Estimates for ideal, clean interfaces

| Crystal | Method | Work of separation per unit area [J/m²] |
|---|---|---|
| rhombohedral NaLuS2(10-14) deposited on orthorhombic CaH2(011) | ML-estimated r2SCAN+rVV10 | 0.8 |